{"formula": "Y₂Ni₃Ge₄", "sg": "Cmce, No. 64", "xc": "ML-r2SCAN meta-GGA", "density of states at the Fermi energy [per eV per atom]": 0.47}